# Predictions of a model fitted to DFT for materials that may not exist (not calculations)

With ML-r2SCAN, we obtain for Ta6V4Sn2As3W10 [P4/nmm] a total DOS at the Fermi energy of 0.47 per eV per atom.